Surrogate-model predictions for real and hypothetical materials (not simulated directly)

We ran ML-r²SCAN on Ir2Y2Zn (Immm) and found that its density of states at the Fermi energy including spin-orbit interaction is 0.530 per eV per atom.
We ran ML-HSE on Pb9H4Cl3FO (P-1) and found that its predicted band-gap energy (incl. SOC) is 0.77 eV.